compound; functional; remark; predicted Tauc gap energy E_T [eV]
amorphous As25In23Se42S10; ML-r2SCAN with HSE06's shift; "a learned potential made the glass; this method failed a lab check"; 1.38
amorphous hafnium barium oxide (Ba/(Hf+Ba) = 0.41); ML-r2SCAN with HSE06's shift; "a learned potential made the glass; this method failed a lab check"; 5.30
a-Sb-Te-Ge (24 at.% Te and 6 at.% Ge, balance Sb); ML-r2SCAN with HSE06's shift; "a learned potential made the glass; this method failed a lab check"; 0.27
amorphous lanthanum indium zirconium oxide (In/(La+In+Zr) = 0.35, Zr/(La+In+Zr) = 0.26); ML-r2SCAN with HSE06's shift; "a learned potential made the glass; this method failed a lab check"; 4.16
amorphous Sc72Zr28 oxide; ML-r2SCAN with HSE06's shift; "a learned potential made the glass; this method failed a lab check"; 5.27
a-Se-S-Ga (16 at.% S and 5 at.% Ga, balance Se); ML-r2SCAN with HSE06's shift; "a learned potential made the glass; this method failed a lab check"; 1.46
a-Si-Se-Ge (30 at.% Se and 22 at.% Ge, balance Si); ML-r2SCAN with HSE06's shift; "a learned potential made the glass; this method failed a lab check"; 1.18
amorphous boron calcium oxide (Ca/(B+Ca) = 0.39); ML-r2SCAN with HSE06's shift; "a learned potential made the glass; this method failed a lab check"; 6.71
a-NbSe (atomic ratio Nb:Se = 80:20); ML-r2SCAN with HSE06's shift; "a learned potential made the glass; this method failed a lab check"; 2.77
a-MgScON (26.4 at.% Mg, 19.9 at.% Sc, 48.3 at.% O and 5.4 at.% N); ML-r2SCAN with HSE06's shift; "a learned potential made the glass; this method failed a lab check"; 4.23
a-BSiZnON (14.2 at.% B, 13.4 at.% Si, 13 at.% Zn, 55.8 at.% O and 3.6 at.% N); ML-r2SCAN with HSE06's shift; "a learned potential made the glass; this method failed a lab check"; 4.87
amorphous zirconium gallium niobium oxide (Zr0.81Ga0.13Nb0.06O1.965); ML-r2SCAN with HSE06's shift; "a learned potential made the glass; this method failed a lab check"; 4.74
amorphous Ta59Al31Ba10 oxide; ML-r2SCAN with HSE06's shift; "a learned potential made the glass; this method failed a lab check"; 4.88
amorphous hafnium scandium zirconium oxide (Sc/(Hf+Sc+Zr) = 0.29, Zr/(Hf+Sc+Zr) = 0.21); ML-r2SCAN with HSE06's shift; "a learned potential made the glass; this method failed a lab check"; 5.30
amorphous titanium tantalum lanthanum niobium oxide (Ta/(Ti+Ta+La+Nb) = 0.27, La/(Ti+Ta+La+Nb) = 0.2, Nb/(Ti+Ta+La+Nb) = 0.03); ML-r2SCAN with HSE06's shift; "a learned potential made the glass; this method failed a lab check"; 4.28
amorphous niobium phosphorus hafnium germanium oxide (P/(Nb+P+Hf+Ge) = 0.32, Hf/(Nb+P+Hf+Ge) = 0.26, Ge/(Nb+P+Hf+Ge) = 0.09); ML-r2SCAN with HSE06's shift; "a learned potential made the glass; this method failed a lab check"; 4.49